{"formula": "CsRh2Sn6", "sg": "C2/m", "xc": "ML-r2SCAN+rVV10", "formation energy [eV per atom]": -0.28}